These calculated values have been blurred a little, so none is exact.

For the pair binding energy (neutral pair from neutral constituents, > 0 is attractive) for Ti_Al-Y_Al in α-aluminium oxide (R-3c), the approximate hybrid DFT (HSE06) value is about 0.2 eV.
Turning to N_O-V_O in disilicon dinitride oxide (Cmc2_1), the approximate hybrid DFT (HSE06) pair binding energy (neutral pair from neutral constituents, > 0 is attractive) amounts to 0.02 eV.
Approximate hybrid DFT (HSE06) puts the pair binding energy (neutral pair from neutral constituents, > 0 is attractive) for C_N-V_N in cubic boron nitride (remark: C_N–v_N can rearrange into a lower defect; v_N can rearrange into a lower defect) at 4.8 eV.
This section concerns B_Ga-Sn_Ga in gallium(III) arsenide, whose pair binding energy (neutral pair from neutral constituents, > 0 is attractive) in approximate hybrid DFT (HSE06) is about -0.2 eV.
If approximate hybrid DFT (HSE06) is used for F_O-N_O in hafnium orthosilicate (I4_1/amd), the resulting pair binding energy (neutral pair from neutral constituents, > 0 is attractive) is 4.73 eV.
For Be on Ga's site next to Sn on Ga's site in β-Ga2O3 (C2/m), the pair binding energy (neutral pair from neutral constituents, > 0 is attractive) at the approximate hybrid DFT (HSE06) level of theory is 3.7 eV.
Q: What is the approximate hybrid DFT (HSE06) pair binding energy (neutral pair from neutral constituents, > 0 is attractive) for Hf_Si-Zr_Si in quartz (silicon dioxide) (P3_221)? A: about -0.25 eV.
Approximate hybrid DFT (HSE06) puts the pair binding energy (neutral pair from neutral constituents, > 0 is attractive) for O_N-V_B in hexagonal boron nitride (remark: v_B can rearrange into a lower defect) at about 6.5 eV.
Using approximate hybrid DFT (HSE06), we find that the pair binding energy (neutral pair from neutral constituents, > 0 is attractive) for S_N-Zn_Al in aluminum nitride is 5.60 eV.
With the approximate hybrid DFT (HSE06) functional, the pair binding energy (neutral pair from neutral constituents, > 0 is attractive) for Sr_Zr-Ti_Zr in monoclinic zirconium oxide (remark: the host may rearrange around Sr_Zr–Ti_Zr(0); the host may rearrange around Sr_Zr(0)) works out to about 0.7 eV.
Applied to As_B-As_B in cubic boron arsenide (F-43m), approximate hybrid DFT (HSE06) gives the pair binding energy (neutral pair from neutral constituents, > 0 is attractive) as about 0.60 eV.
